Estimates for ideal, clean interfaces

At the ML-estimated r²SCAN+rVV10 level, orthorhombic Ca₂Ge (001) on a perovskite GdGaO₃ (110) substrate shows a work of separation W_sep of 1.22 J/m².
According to ML-estimated r²SCAN+rVV10, Pbca PdSe2(001) on Pnma LaYO3(100) has a work of separation W_sep of 0.58 J/m².